Crystal, Space group, Functional, Result
Ti2Co2Ir2ZnSn, "P-4m2, tetragonal", ML-r²SCAN, atomic volume 14.2 Å³/atom
NiIrIn, "Pnma, orthorhombic", ML-r²SCAN, unscreened Drude plasma frequency ħω_p 3.63 eV